Machine-learning estimates (not simulated directly).

ML-r2SCAN with HSE06's shift gives amorphous La2O3-doped Ta2O5 (24 mol% La2O3) (remark: a learned potential made the glass; this method failed a lab check) an estimated band gap energy by the Tauc method of 4.82 eV.
ML-r2SCAN with HSE06's shift predicts that a-Ta2O5-Al2O3-HfO2 (31.9 mol% HfO2 and 16.8 mol% Al2O3, balance Ta2O5) (remark: a learned potential made the glass; this method failed a lab check) has an estimated band gap energy by the Tauc method of 4.81 eV.